## AuYBa<sub>2</sub>O<sub>6</sub> in Fm-3m
ML-r2SCAN meta-GGA results
ε(0): 21

## ScMn2AlGa2S8 in C2
ML-HSEsol results
ε(0): 10